Formula  Symmetry  Case  Functional  Remark  Result
GaFeCoO4  Imma  at 300 K  ML-r2SCAN+U  -  lattice thermal conductivity without isotope scattering 24.1 W m-1 K-1
hexagonal Cd (0001)/cubic CdS (110)  -  -  ML-r2SCAN+rVV10  this method failed a lab check  ideal work of separation 0.55 J m-2
GaSb/InxGa1−xSb (x = 0.125) grown on AlSb(110)  -  -  ML-HSE06+SOC  this method failed a lab check  CBM of the second layer relative to the first layer -0.04 eV
YPb3 on Ge(111)  -  -  ML-r2SCAN with HSE06 band edges  this method failed a lab check  n-type barrier height 0.37 eV
amorphous Si0.39Sr0.34La0.27O1.525  -  -  an ML model of a learned potential  -  density 4.36 g/cc
Sc2O3  R-3c  (0001) surface, from the bulk band edges  ML-HSE06  -  E_vac − E_VBM 5.58 eV
AcGeVO6  P312  -  ML-r2SCAN  -  predicted band gap 1.93 eV
Mo3Co20B6  Fm-3m  Co migration by the vacancy mechanism, path: the easiest  ML-r2SCAN on a learned potential's paths  -  migration energy 1.85 eV
AlGaN2 (000-1) covered by Zr3Si2  -  -  ML-r2SCAN with HSE06 band edges  this method failed a lab check  n-type barrier height 1.74 eV
BiCsO2  Iba2  (010) facet  ML-r2SCAN  -  specific surface energy 0.18 J m-2
HfGe26C27  F-43m  (310) facet  ML-r2SCAN  -  E_vac − E_VBM 5.10 eV
Li6Zr2Pb2W3O18  Cc  -  ML-HSE06  -  predicted band gap 3.88 eV
IrIn8Zn12O30  P6_3cm  (11-20) facet, from the bulk band edges  ML-HSE06  -  E_vac − E_VBM 6.44 eV
Mn2NbCd12FeO20  R3  -  ML-r2SCAN  -  low-frequency dielectric constant 19.7
Cd2HgSeS2  Imm2  -  ML-r2SCAN+rVV10  -  B_0 60 GPa
F-43m TiPtSn(110) on F-43m BeTe(110)  -  -  ML-r2SCAN+rVV10 with HSE06 band edges  -  VBM of the film relative to the substrate 0.74 eV
NbLaCa2O6  Pc  Cr(Nb) center  ML-HSE06  further charges may be stable  (0/+1) thermodynamic transition level above the valence band edge 0.98 eV
amorphous Si0.46Y0.45Ta0.09OxNy (N/(N+O) = 0.34)  -  -  ML-HSE06  a learned potential made the glass  predicted band gap E_g including band-tail states 4.05 eV
Pu4TlSe4S4  Cm  (010) facet  ML-r2SCAN  -  r2SCAN-calculated hydrogen adsorption energy ΔE_H -0.20 eV
Sn6Co4La  I-42m  -  ML-r2SCAN  -  formation energy -0.14 eV per atom
amorphous Hf0.9Be0.1O1.9 on Ge  -  -  ML-r2SCAN with hybrid band edges  a learned potential made the glass; this method failed a lab check  CBM of the insulator relative to the semiconductor 2.77 eV
Fe2Sr5N7  P-1  -  ML-r2SCAN  -  low-frequency dielectric constant 17.6
Te  R-3m  dilute Fe solute  ML-r2SCAN+rVV10  -  enthalpy of dissolution of the solute from its elemental form 0.53 eV
ZnxMg1−xSe (x = 0.8125)/InxAl1−xAs (x = 0.3125) grown on GaSb(110)  -  -  ML-HSE06+SOC  this method failed a lab check  VBM of the first layer relative to the second layer -0.73 eV